Surrogate-model predictions:

## Li2CuVSe2S2 (Pmm2)
ML-r2SCAN results
direction-averaged phonon thermal conductivity of the isotopically pure crystal at 300 K from the Boltzmann transport equation with r2SCAN: 4.5 W/(m·K)

## KHO (P4/nmm), at 300 K
ML-r2SCAN results
monoisotopic lattice thermal conductivity: 2.44 W/(m·K)

## MgCTeO6 (P-31c)
ML-r2SCAN results
direction-averaged phonon thermal conductivity of the isotopically pure crystal at 300 K from the Boltzmann transport equation with r2SCAN: 11.0 W/(m·K)

## C10H11N3O3 (R-3), at 300 K
ML-r2SCAN results
monoisotopic lattice thermal conductivity: 1.59 W/(m·K)

## CaMnSiS4 (C2/c), 300 K
ML-r2SCAN results
monoisotopic lattice thermal conductivity: 1.47 W/(m·K)

## Sr2LiGa3O7 (Pmn21), at 300 K
ML-r2SCAN results
monoisotopic lattice thermal conductivity: 1.70 W/(m·K)

## NbAl3FeRu2 (I-43m), temperature: 300
ML-r2SCAN+rVV10 results
direction-averaged phonon thermal conductivity of the isotopically pure crystal at 300 K from the Boltzmann transport equation with r2SCAN: 13.3 W/(m·K)

## KCrO2 (R-3m), at 300 K
ML-r2SCAN+U results
monoisotopic lattice thermal conductivity: 22.9 W/(m·K)

## La6Sb4O12Se3 (Fd-3m), 300 K
ML-r2SCAN results
monoisotopic lattice thermal conductivity: 1.71 W/(m·K)

## Ag2ZnGeTe4 (I-4)
ML-r2SCAN results
direction-averaged phonon thermal conductivity of the isotopically pure crystal at 300 K from the Boltzmann transport equation with r2SCAN: 1.38 W/(m·K)

## SrB2Se6 (Cmce)
ML-r2SCAN results
direction-averaged phonon thermal conductivity of the isotopically pure crystal at 300 K from the Boltzmann transport equation with r2SCAN: 0.57 W/(m·K)

## Be3Tl2InSb3Te3 (P-1), temperature: 300
ML-r2SCAN+rVV10 results
direction-averaged phonon thermal conductivity of the isotopically pure crystal at 300 K from the Boltzmann transport equation with r2SCAN: 0.93 W/(m·K)

## NaYTe2 (R-3m), at 300 K
ML-r2SCAN+rVV10 results
monoisotopic lattice thermal conductivity: 2.89 W/(m·K)

## Cd4Te3Po (Pmm2)
ML-r2SCAN+rVV10 results
direction-averaged phonon thermal conductivity of the isotopically pure crystal at 300 K from the Boltzmann transport equation with r2SCAN: 2.66 W/(m·K)

## Bi2Se2S (Pnma)
ML-r2SCAN+rVV10 results
direction-averaged phonon thermal conductivity of the isotopically pure crystal at 300 K from the Boltzmann transport equation with r2SCAN: 1.00 W/(m·K)

## FeHfIrAl (F-43m), 300 K
ML-r2SCAN results
monoisotopic lattice thermal conductivity: 20.6 W/(m·K)

## BaLaCuTe3 (Pnma), 300 K
ML-r2SCAN results
monoisotopic lattice thermal conductivity: 1.05 W/(m·K)

## Na2UMoO7 (Ama2), 300 K
ML-r2SCAN results
monoisotopic lattice thermal conductivity: 0.99 W/(m·K)

## Sr2GeS3F2 (Pnma), 300 K
ML-r2SCAN results
monoisotopic lattice thermal conductivity: 2.40 W/(m·K)

## Y2CuTi4O12 (P-1), 300 K
ML-r2SCAN results
monoisotopic lattice thermal conductivity: 4.2 W/(m·K)

## NpPoTe6O24 (P21), at 300 K
ML-r2SCAN results
monoisotopic lattice thermal conductivity: 8.0 W/(m·K)

## CaMg3GeN4 (I4_1/a)
ML-r2SCAN results
direction-averaged phonon thermal conductivity of the isotopically pure crystal at 300 K from the Boltzmann transport equation with r2SCAN: 4.7 W/(m·K)

## AuSbO4 (P2/c)
ML-r2SCAN+rVV10 results
direction-averaged phonon thermal conductivity of the isotopically pure crystal at 300 K from the Boltzmann transport equation with r2SCAN: 20.2 W/(m·K)

## SrLiCaB5O10 (P312), 300 K
ML-r2SCAN results
monoisotopic lattice thermal conductivity: 2.61 W/(m·K)

## RbLiZnSe2 (I-4m2)
ML-r2SCAN results
direction-averaged phonon thermal conductivity of the isotopically pure crystal at 300 K from the Boltzmann transport equation with r2SCAN: 2.08 W/(m·K)

## Ca14Ta7TiMo7S2O48 (P-1), 300 K
ML-r2SCAN+U results
monoisotopic lattice thermal conductivity: 4.8 W/(m·K)

## SrMnSnBiS6 (R3), 300 K
ML-r2SCAN results
monoisotopic lattice thermal conductivity: 1.36 W/(m·K)

## MgSi2Se5 (C2/c), temperature: 300
ML-r2SCAN results
direction-averaged phonon thermal conductivity of the isotopically pure crystal at 300 K from the Boltzmann transport equation with r2SCAN: 1.72 W/(m·K)

## SrF3 (Cmcm)
ML-r2SCAN results
direction-averaged phonon thermal conductivity of the isotopically pure crystal at 300 K from the Boltzmann transport equation with r2SCAN: 2.57 W/(m·K)

## Li7Nb7WO24 (P-1), temperature: 300
ML-r2SCAN results
direction-averaged phonon thermal conductivity of the isotopically pure crystal at 300 K from the Boltzmann transport equation with r2SCAN: 3.18 W/(m·K)

## Ca2Hf3O8 (C2/m)
ML-r2SCAN results
direction-averaged phonon thermal conductivity of the isotopically pure crystal at 300 K from the Boltzmann transport equation with r2SCAN: 7.3 W/(m·K)

## FrK2As (P63cm)
ML-r2SCAN+rVV10 results
direction-averaged phonon thermal conductivity of the isotopically pure crystal at 300 K from the Boltzmann transport equation with r2SCAN: 0.52 W/(m·K)